Estimated by a model fitted to DFT

estimated r2SCAN+rVV10 run on Sc(0001)/YSi(010) interface (remark: this method has passed no lab check, and failed one on pairs that react) finished: reversible work per unit area to separate the interface into two free surfaces = 2 J/m2